Estimated by a model fitted to DFT

{"formula": "Pbcn Mo2C(010) on P-31m PbSb2O6(10-11)", "xc": "surrogate r2SCAN+rVV10", "remark": "this method failed a lab check: work of separation", "work per unit area to separate the interface into two free surfaces [J m⁻²]": 2.98}
{"formula": "La (001)/Nb2O5 (100)", "xc": "surrogate r2SCAN+rVV10", "remark": "this method failed a lab check: a work of adhesion's change between two substrates", "reversible work per unit area to separate the interface into two free surfaces [J m⁻²]": 2.56}
{"formula": "B1 ErAs (100) covered by tetragonal PdHg (111)", "xc": "surrogate r2SCAN+rVV10", "work per unit area to separate the interface into two free surfaces [J m⁻²]": 1.72}
{"formula": "face-centered cubic Au (100) covered by tetragonal TaO2 (100)", "xc": "surrogate r2SCAN+rVV10", "work per unit area to separate the interface into two free surfaces [J m⁻²]": 0.98}